Calculated results with some random noise added

formula; symmetry; system; functional; remark; result
β-Ga2O3; C2/m; vacancy of O next to a vacancy of O; approximate HSE06; -; complex binding energy (neutral defects, positive if bound) 0.33 eV
aluminum nitride AlN; -; hydrogen interstitial complexed with nitrogen-site oxygen; approximate HSE06; at or just beyond a band edge in HSE06; (0/2−) level relative to the valence band maximum 5.63 eV
4H-SiC; P63mc; As on Si's site next to P on C's site; approximate HSE06; As_Si–P_C(0) can rearrange into a lower defect; complex binding energy (As(Si)⁺ + P(C)⁺ + 2 e⁻ → (As(Si)-P(C))⁰, positive if bound) 0.6 eV
diamond-cubic C; -; diffusion of interstitial hydrogen, q=-1; approximate r2SCAN; -; migration energy (Em) for three-dimensional transport 2.38 eV
magnesium oxide MgO; -; oxygen-site fluorine complexed with oxygen-site fluorine; approximate HSE06; -; complex binding energy (neutral defects, positive if bound) 0.71 eV
monoclinic HfO2; P21/c; Ti on Hf's site next to interstitial N; approximate HSE06; "Ti_Hf–N_i(-3) can rearrange into a lower defect; Ti_Hf–N_i can rearrange into a lower defect"; (−/3−) level relative to the valence band maximum 3.87 eV
anatase TiO₂; -; oxygen-site nitrogen complexed with oxygen-site nitrogen; approximate HSE06; "the host may rearrange around N_O(+3); a level of N_O–N_O may be missing"; complex binding energy (N(O)⁻ + N(O)³⁺ → (N(O)-N(O))²⁺, positive if bound) 3.73 eV
zinc oxide ZnO; -; lithium interstitial complexed with zinc-site lithium; approximate HSE06; Li_Zn probably holds its hole too weakly here; complex binding energy (Li(Zn)⁻ + Liᵢ⁺ → (Li(Zn)-Liᵢ)⁰, positive if bound) 1.19 eV
indium phosphide InP; -; diffusion of interstitial sulfur, q=0; approximate r2SCAN; -; migration energy (Em) for three-dimensional transport 0.77 eV
monoclinic ZrO2; P21/c; La on Zr's site next to interstitial H; approximate HSE06; -; (+/0) level's depth below the conduction band minimum 4.63 eV
corundum (Al₂O₃); -; aluminum-site titanium complexed with aluminum-site silicon; approximate HSE06; -; complex binding energy (neutral defects, positive if bound) 1.8 eV
Ge; -; nitrogen–vacancy pair; approximate HSE06; -; complex binding energy (N(Ge)⁻ + V(Ge)²⁻ → (N(Ge)-V(Ge))³⁻, positive if bound) 1.13 eV
c-In₂O₃; -; indium-site zirconium complexed with oxygen-site carbon; approximate HSE06; -; complex binding energy (neutral defects, positive if bound) -0.43 eV
gallium nitride GaN; -; gallium vacancy complexed with gallium-site beryllium; approximate HSE06; "Be_Ga–v_Ga(+2) can rearrange into a lower defect; the host may rearrange around Be_Ga–v_Ga(+2); Be_Ga–v_Ga(+1) can rearrange into a lower defect; the host may rearrange around Be_Ga–v_Ga(+1); Be_Ga–v_Ga can rearrange into a lower defect"; (2+/+) level relative to the valence band maximum 0.27 eV
hafnon (HfSiO₄); -; silicon vacancy complexed with hafnium-site titanium; approximate HSE06; "the host may rearrange around Ti_Hf–v_Si(-5); Ti_Hf–v_Si(-5) may not be converged; Ti_Hf–v_Si can rearrange into a lower defect; v_Si(-4) may not be converged; v_Si can rearrange into a lower defect"; complex binding energy (Fermi energy at the conduction band edge, positive if bound) -1.66 eV
ZnSe; F-43m; Cl migration by the interstitial mechanism, zinc-blende, charge +1; approximate r2SCAN; -; migration energy (Em) for three-dimensional transport 0.83 eV